The following values are all machine-learning estimates of the named functional's results, rather than calculations or measurements. Some random noise has been added.

What does estimated r2SCAN give for the dopant segregation energy (best interface site relative to the semiconductor interior, negative if the interface is preferred) of Be substituting for Si at the interface of Zr5Te4 on Si(110) (remark: an idealized interface)? -2.2 eV.
Note that the estimated r2SCAN segregation energy (minimum dopant energy over interface sites minus its energy within the semiconductor) for interstitial Pd placed at the Nb5Si3 (relaxed from COD 1528784)-on-SiGe(001) interface (remark: an idealized interface) is -1.7 eV.
For reference, the estimated HSE06 pairwise binding energy for the first-neighbour pair formed by one H atom in an interstitial position and Ca on the Ge sublattice in SiGe, ordered as zinc blende (the real alloy is random) (remark: all defects neutral) is 2.6 eV.
Within the estimated HSE06 approximation, the pair binding energy (energy of the isolated neutral defects minus that of the neutral pair) for the Ge monovacancy and substitutional Cu on the Ge site on neighbouring sites in germanium takes the value 0.87 eV.
Question: For an extra Sc atom between lattice sites at the interface between Mo3Si and Si(111) (remark: an idealized interface), what is the minimum segregation energy (interface minus semiconductor interior, at the most favourable site) in estimated r2SCAN? Answer: -1.5 eV.
The estimated HSE06 result for the defect-pair binding energy of the nearest-neighbour configuration of the B interstitial and N on the S sublattice in bulk 2H-WS2 (remark: all defects neutral) is 2.23 eV.
Entry for an interstitial N atom trapped by a single N4V defect in silicon: estimated HSE06 trapping energy (energy released when the neutral cluster binds one more neutral interstitial) = about 1.75 eV.
The predicted segregation energy per atom (most stable interface position minus a position inside the semiconductor) for Sn substituting for Si sitting between the Er film and the Si(110) surface (remark: an idealized interface), using estimated r2SCAN, is -0.4 eV.
